Neural-network predictions for known or invented materials:

Q: What does ML-r²SCAN+rVV10 give for amorphous Zr42Si28Te30 (at.%) (remark: a learned potential made the glass)?
A: The Young's modulus (Y) is 64 GPa.

Q: What does ML-r²SCAN+rVV10 give for amorphous B44C11H4Si41 (2.951 g/cm3) (remark: a learned potential made the glass)?
A: The Young's modulus (Y) is 260 GPa.

Task: estimate the ML-r²SCAN+rVV10 result for amorphous Lu0.62Y0.38O0.98N0.35 (remark: a learned potential made the glass).
Answer: Young's modulus (Y) 110 GPa

Task: estimate the ML-r2SCAN result for amorphous Fe75Al10B15 (at.%) (remark: a learned potential made the glass; the modulus is about 15% above a fully relaxed glass's).
Answer: Young's modulus (Y) 158 GPa

Q: What does ML-r²SCAN+rVV10 give for amorphous In44Ga12Ge12S32 (at.%) (remark: a learned potential made the glass)?
A: The Young's modulus (Y) is 48 GPa.

Task: estimate the ML-r²SCAN+rVV10 result for amorphous In2O3–MgO–Al2O3 (67.3 mol% In2O3, 23 mol% MgO, 9.7 mol% Al2O3) (remark: a learned potential made the glass).
Answer: Young's modulus (Y) 113 GPa

Q: What does ML-r²SCAN+rVV10 give for amorphous HfO2–SiO2–Al2O3 (87.8 mol% HfO2, 10.2 mol% SiO2, 2 mol% Al2O3) (remark: a learned potential made the glass)?
A: The Young's modulus (Y) is 142 GPa.

Q: What does ML-r²SCAN+rVV10 give for amorphous Ta2O5–Al2O3–Sc2O3 (62 mol% Ta2O5, 32 mol% Al2O3, 6 mol% Sc2O3) (remark: a learned potential made the glass)?
A: The Young's modulus (Y) is 102 GPa.